According to ML-DFT (r2SCAN), CrZn<sub>3</sub> (space group P4<sub>2</sub>/mnm, No. 136) has an elastic stiffness C13 of 56 GPa.
According to ML-DFT (r2SCAN), ScRh<sub>2</sub>In (space group P4/mmm, No. 123) has an elastic stiffness C13 of 132 GPa.
At the ML-DFT (r2SCAN) level, LaNiRhB2C (space group I-4m2) shows an elastic stiffness C13 of 134 GPa.
At the ML-r²SCAN+rVV10 level, Zn<sub>3</sub>HfS<sub>5</sub> (space group I4/mcm, No. 140) shows an elastic stiffness C13 of 42 GPa.